Estimates, from a fitted model

For each compound: ML-estimated formation energy [eV/atom]; ML-estimated polycrystalline bulk modulus [GPa]; ML-estimated volume per atom [Å³]; ML-estimated Debye temperature [K]; ML-estimated thermal conductivity [W/m·K]
TaNaSe₃ -0.97 34.2 24 174 0.8
Ba4GeS6 -1.93 41.8 28 233 0.9
LaO -3.13 129 17.1 357 43
NdRbCs₂Cl₆ -2.46 16.6 37 152 0.63
Ta₃As₅ -0.54 156 17.8 375 7.5
NdTaSe4 -1.38 60 25 198 1.0
Co₂AsGa -0.30 150 12.9 358 7.2
GeSeS -0.40 17.9 26 194 3.2